Rough figures, taken from calculations and perturbed at random

GaSb, V_{Ga}–Zn_{Ga} complex by approximate DFT-HSE06 => E_bind (Zn_{Ga}^{-} + V_{Ga}^{-} -> (Zn_{Ga}–V_{Ga})^{2-}, energy released on pairing) -0.3 eV
wurtzite GaN (P63mc), Fe on Ga's site next to interstitial H by approximate DFT-HSE06 => transition level ε(+/0) measured from the VBM 1.35 eV